Machine-learning estimates, not calculations

θ-Al2O3 (C2/m), Sr on the Al site paired with an extra, interstitial Cl atom by surrogate HSE06 → binding energy (positive if they attract) (between neutral defects) 2.45 eV
rhombohedral perovskite LaAlO3, one Sn atom in place of a host La atom in the first coordination shell of substitutional Ga on the Al site by ML-predicted HSE06 → binding energy when E_F lies at the conduction band's bottom 0.06 eV